Approximate values: calculated results with some random noise added.

Evaluating the work of separation W_sep without relaxation for the Mo3In/SiO2 interface (remark: a learned potential made the glass) with approximate r2SCAN gives about 0.66 J m-2.
The approximate r2SCAN functional places the work of separation W_sep without relaxation for ScW on amorphous ZrO2 (remark: a learned potential made the glass) at 4.51 J m-2.
Question: For arsenene monolayer on a ZrC (100) electrode, what is the ideal work of separation (unrelaxed) in approximate r²SCAN+rVV10? Answer: 0.20 J m-2.
We report the approximate r2SCAN work of separation W_sep without relaxation for the IrSi/Al2O3 interface (remark: a learned potential made the glass) as 1.97 J m-2.
The table lists the approximate r²SCAN+rVV10 ideal work of separation (unrelaxed) for h-BN monolayer on a WSi2 (110) electrode as 0.24 J m-2.
[approximate r²SCAN+rVV10] The ideal work of separation (unrelaxed) for PdSe2 monolayer on a NbS2 electrode is 0.88 J m-2.
Approximate r2SCAN predicts the work of separation W_sep without relaxation for the crystalline Au3W/Al2O3 interface, with 2 interfacial O atoms per nm² (remark: a learned potential made the glass) to be 1.8 J m-2.
The entry for monolayer WSSe (S side down) on CoSi2(110) records the approximate r²SCAN+rVV10 ideal work of separation (unrelaxed) as about 0.7 J m-2.
As for the crystalline VWC2/Al2O3 interface, with 7 interfacial O atoms per nm² (remark: a learned potential made the glass), the work of separation W_sep without relaxation with approximate r2SCAN comes out at about 1.86 J m-2.
The value we adopt for the approximate r2SCAN work of separation W_sep without relaxation of the crystalline Mo3WC4/HfO2 interface (remark: a learned potential made the glass) is 1.61 J m-2.
Method: approximate r²SCAN+rVV10; property: ideal work of separation (unrelaxed); structure: monolayer HfS2 on WSi2(110); value: about 0.57 J m-2.
What does approximate r2SCAN give for the work of separation W_sep without relaxation of the Ba/HfO2 interface (remark: a learned potential made the glass)? 2.50 J m-2.
At the approximate r2SCAN level, the work of separation W_sep without relaxation for HfIr on amorphous HfO2 (remark: a learned potential made the glass) is 3.84 J m-2.
Modelling ZrS3 monolayer on a Ru (0001) electrode (remark: the sheet didn't stay whole) with approximate r²SCAN+rVV10, one finds that the ideal work of separation (unrelaxed) is 2.74 J m-2.
According to approximate r²SCAN+rVV10, the ideal work of separation (unrelaxed) for SnSe2 monolayer on a Cu (111) electrode equals 1.8 J m-2.
With exchange and correlation described by approximate r2SCAN, the work of separation W_sep without relaxation for the AlSi/HfO2 interface (remark: a learned potential made the glass) is 2.1 J m-2.
Entry for monolayer WSi2N4 on Cu(111): approximate r²SCAN+rVV10 ideal work of separation (unrelaxed) = 0.14 J m-2.
